NbNi3 on Si(111) by ML-r2SCAN → interfacial energy σ -0.17 J m⁻²
C14H13NO4S (P21, no. 4) by ML-HSE06, on the structure from r2SCAN → ε∞ 2.75